CsNdHgPo3 (#63) | ML-r²SCAN+rVV10 | κ_L (avg., isotopically pure, 300 K, r2SCAN-BTE): 0.59 W/(m K)
Y2SeTe2 (#71) | ML-r²SCAN+rVV10 | κ_L (avg., isotopically pure, 300 K, r2SCAN-BTE): 4.8 W/(m K)
Ba3SiTh2O9 (P-3m1), at 300 K | ML-r²SCAN | κ_lat without phonon-isotope scattering: 2.30 W/(m K)
LiGe3P3 (#149), temperature: 300 | ML-r²SCAN | κ_L (avg., isotopically pure, 300 K, r2SCAN-BTE): 5.1 W/(m K)
Cu2MgGeSe4 (#4), at 300 K | ML-r²SCAN | κ_lat without phonon-isotope scattering: 3.7 W/(m K)
Mg2HgSe2S (#36), at 300 K | ML-r²SCAN | κ_lat without phonon-isotope scattering: 1.59 W/(m K)
NiV2O6 (#60) | ML-r²SCAN | κ_L (avg., isotopically pure, 300 K, r2SCAN-BTE): 6.1 W/(m K)
MgZn3In8Sn4N16 (#2), temperature: 300 | ML-r²SCAN | κ_L (avg., isotopically pure, 300 K, r2SCAN-BTE): 27.5 W/(m K)
NaSrI3 (#161), temperature: 300 | ML-r²SCAN | κ_L (avg., isotopically pure, 300 K, r2SCAN-BTE): 0.54 W/(m K)
BaInGaO4 (#11), temperature: 300 | ML-r²SCAN | κ_L (avg., isotopically pure, 300 K, r2SCAN-BTE): 2.68 W/(m K)
BaHgNi(PO4)2 (P-1), at 300 K | ML-r²SCAN+U | κ_lat without phonon-isotope scattering: 1.59 W/(m K)
K3TbF6 (P21/c), at 300 K | ML-r²SCAN | κ_lat without phonon-isotope scattering: 0.73 W/(m K)
hexagonal GdInO3 | ML-r²SCAN | κ_L (avg., isotopically pure, 300 K, r2SCAN-BTE): 12.2 W/(m K)
Ag2PSe3 (#19) | ML-r²SCAN | κ_L (avg., isotopically pure, 300 K, r2SCAN-BTE): 0.37 W/(m K)
Cs2Co3S4 (#72), at 300 K | ML-r²SCAN | κ_lat without phonon-isotope scattering: 2.18 W/(m K)
La3AuSiSe7 (#173), at 300 K | ML-r²SCAN+rVV10 | κ_lat without phonon-isotope scattering: 1.68 W/(m K)